Surrogate-model predictions

## alpha-quartz SiO2 in P3221, Sn substituting for Si next to Lu on the Si sublattice
ML-predicted HSE06 results
remark: shallow levels aren't counted
0/-1 transition level relative to the CBM (downward): 5.56 eV

## monoclinic HfO2 in P21/c, substitutional As on the Hf site directly beside the Zr_Hf substitutional defect
surrogate HSE06 results
reaction energy gain for As_Hf(+1) + Zr_Hf(0) → As_Hf–Zr_Hf(+1): 0.04 eV